Properties predicted by machine learning (not simulated directly):

Calculations on a Mg dopant on a Sc site in Sc3CoO6 [R-3] with ML-r2SCAN, against HSE06's band edges yield a distance of the deepest charge transition level from the closer band edge of 0.99 eV.

With ML-r²SCAN, we obtain for SrYSn3AsPd4 [P-4m2] an interband part of Im ε(ω) at a photon energy of 5 eV of 6.90.

Calculations on NaHoW2O8 [P2/c] with ML-r²SCAN (remark: 4f levels left out) yield an estimated minimum vertical gap between the valence and conduction bands of 4.13 eV.

With ML-r²SCAN, we obtain for Y5PdP [C2/m] a longitudinal elastic wave velocity (vl) of 4.35 km s⁻¹.